Estimates from a network trained on simulations for known or invented materials:

orthorhombic SnAg2GeS4 (space group Pmn21) by ML-r²SCAN+rVV10 → bulk modulus −V(∂P/∂V) 42 GPa
orthorhombic SScIn6 (space group Pmm2) by ML-DFT (r2SCAN) → absorption cross section per unit volume of a small sphere in water from 700 to 1350 nm 2.96 μm²/μm³